Properties predicted by machine learning for real and hypothetical materials (not simulated directly):

Fe3Pd5 in Cmmm by ML-DFT (r2SCAN) => rms band velocity at the Fermi level 5.39 ×10⁵ m/s
BiHfO6Ta in P42nm by ML-DFT (r2SCAN) => energy separation between the two lowest conduction bands 0.04 eV
Ca3ZnNp2N6 in C2/m by ML-DFT (r2SCAN) => energy offset ΔE to the next same-spin valence band 0.082 eV
F2SrSbAs in P21/m by ML-r2SCAN+rVV10 => average speed of sound 2.24 km s⁻¹
In2Ni3PtTi2 in P3m1 by ML-DFT (r2SCAN) => interband part of Im ε(ω) at a photon energy of 1 eV 25.1
V2Co2P in P4/mbm by ML-DFT (r2SCAN) => lowest Drude plasma frequency 2.12 eV
Cs2O5V2 in C2/c by ML-r2SCAN+U => normalized volume derivative of the magnetic moment, (V/M)(dM/dV) 0.09
Fr2Ni3Se4 in Fmmm by ML-r2SCAN+rVV10 shifted to the HSE06 gap => direct absorption onset at α = 10 μm⁻¹ 2.66 eV